Ga2S5 (I4/m), at 300 K; ML-r2SCAN+rVV10; κ_lat without phonon-isotope scattering 6.6 W/m·K